Rh₂HfSr (P4/mmm) was studied in ML-r2SCAN, where its phonon-limited resistivity at 300 K equals 10.7 μΩ cm. Within ML-r2SCAN, Zn₁₀Tm₃Cs₃Te₈S₈ (P1̄) (remark: 4f levels left out) is found to have a predicted band gap of 2.00 eV. The (10-12) surface of Ga5In3 (P63/mcm) was studied in ML-r2SCAN, where its surface energy equals 0.39 J/m2. RhGeTe (P2₁) was studied in ML-r2SCAN, where its formation energy equals -0.46 eV/atom. Bi₄Y₄Te₂AsP (001) (P4mm) was studied in ML-r²SCAN+rVV10, where its surface energy equals 0.47 J/m2. A dilute Ge impurity in Se (selenium) (Fm3̄m) was studied in ML-r2SCAN, where its heat of solution from its element equals -0.54 eV. the Ca₀.₅Pb₀.₅Zr₀.₂₅Ti₀.₇₅O₃–KNbO₃ heterointerface grown on BaHf₀.₂₅Ti₀.₇₅O₃(001) was studied in an ML model of a dielectric-dependent hybrid + spin-orbit coupling (remark: this method failed a lab check), where its electron barrier from the first layer into the second equals -0.62 eV. Within ML-HSE06 + spin-orbit coupling, In0.1875Ga0.8125As/MgS0.5625Se0.125Te0.3125 on Ge(110) (remark: this method failed a lab check) is found to have an electron barrier from the first layer into the second of 0.57 eV. The point defect Si_{Se} in GaSe (gallium selenide) (R3m) (growth conditions giving the lowest defect formation energy) was studied in ML-r²SCAN+rVV10 with HSE06 band edges (remark: further charges may be stable), where its formation energy with Fermi level in mid gap equals 1.69 eV. Mg₇Ba₂F₁₈ (P1̄) (temperature: 300) was studied in ML-r2SCAN, where its mean lattice thermal conductivity with one isotope of each element at 300 K by the Boltzmann equation in r2SCAN equals 2.49 W/(m K). The (010) surface of Tl2In7Ga7N16 (Cmc21) was studied in ML-r²SCAN+rVV10, where its surface energy equals 1.63 J/m2. the In₀.₈₁₂₅Ga₀.₁₈₇₅As–Al₀.₁₂₅Ga₀.₈₇₅As₀.₃₁₂₅Sb₀.₆₈₇₅ heterointerface grown on GaSb(110) was studied in ML-HSE06 + spin-orbit coupling (remark: this method failed a lab check), where its electron barrier from the first layer into the second equals 0.64 eV.